# Properties predicted by machine learning

ML-DFT (r2SCAN) run on BaGe2F11 [Cmmm, #65] finished: longitudinal acoustic velocity = 4.03 km s⁻¹
ML-r2SCAN+U run on CdFeMo2O8 [P-42_1m, #113] finished: longitudinal acoustic velocity = 5.03 km s⁻¹
ML-DFT (r2SCAN) run on Be2B5C5 [P2_1/m, #11] finished: longitudinal acoustic velocity = 10.50 km s⁻¹
ML-DFT (r2SCAN) run on SrIrNAl5 [I4, #79] finished: longitudinal acoustic velocity = 5.74 km s⁻¹
ML-r2SCAN+rVV10 run on BaTaTe2 [P-6m2, #187] finished: longitudinal acoustic velocity = 3.68 km s⁻¹
ML-DFT (r2SCAN) run on AlZnSb2Pt12 [P4/mmm, #123] finished: longitudinal acoustic velocity = 4.17 km s⁻¹
ML-DFT (r2SCAN) run on TiMn4Pd15 [P4/mmm, #123] finished: longitudinal acoustic velocity = 4.88 km s⁻¹
ML-DFT (r2SCAN) run on PtGe2P3 [Imm2, #44] finished: longitudinal acoustic velocity = 5.31 km s⁻¹
ML-DFT (r2SCAN) run on Sr3ScSn2O9 [P-3m1, #164] finished: longitudinal acoustic velocity = 6.80 km s⁻¹
ML-DFT (r2SCAN) run on VMnRuPt [Pmmm, #47] finished: longitudinal acoustic velocity = 5.17 km s⁻¹
ML-r2SCAN+rVV10 run on C15H16O4 [P21] finished: longitudinal acoustic velocity = 3.63 km s⁻¹
ML-DFT (r2SCAN) run on AlTiSbO6 [P1] finished: longitudinal acoustic velocity = 8.43 km s⁻¹
ML-r2SCAN+rVV10 run on La2Al2BiTeF2 [R3m, #160] finished: longitudinal acoustic velocity = 4.03 km s⁻¹
ML-r2SCAN+rVV10 run on Sc2BiTa [P6_3/mmc, #194] finished: longitudinal acoustic velocity = 4.06 km s⁻¹
ML-DFT (r2SCAN) run on ScRuCo [Cm, #8] finished: longitudinal acoustic velocity = 5.49 km s⁻¹
ML-r2SCAN+rVV10 run on C30H20Cu4N2O16 [P-1] finished: longitudinal acoustic velocity = 4.26 km s⁻¹
ML-DFT (r2SCAN) run on MgSc2F8 [P2_1/c, #14] finished: longitudinal acoustic velocity = 6.52 km s⁻¹
ML-DFT (r2SCAN) run on ZrPbSi2O7 [C2, #5] finished: longitudinal acoustic velocity = 6.29 km s⁻¹
ML-DFT (r2SCAN) run on HoTm2Co6Ni12Ge18 [P6/mmm, #191] finished: longitudinal acoustic velocity = 5.43 km s⁻¹
ML-DFT (r2SCAN) run on Ti3PdSc2Ge [R-3, #148] finished: longitudinal acoustic velocity = 5.52 km s⁻¹
ML-DFT (r2SCAN) run on NbCo6Ge6 [P6/mmm, #191] finished: longitudinal acoustic velocity = 6.25 km s⁻¹
ML-DFT (r2SCAN) run on ZrTiCo4Si2 [P1, #1] finished: longitudinal acoustic velocity = 6.86 km s⁻¹
ML-DFT (r2SCAN) run on Hf2VSi2Mo3 [Ama2, #40] finished: longitudinal acoustic velocity = 5.80 km s⁻¹
ML-r2SCAN+rVV10 run on Y4GaSe2S [P2/m, #10] finished: longitudinal acoustic velocity = 5.08 km s⁻¹